Surrogate-model predictions

| Compound | Symmetry | Case | Method | Binding energy in the neutral charge state [eV] |
|---|---|---|---|---|
| monoclinic HfO2 | P21/c | Se substituting for O adjacent to Ta substituting for Hf | ML-HSE06 | 0.4 |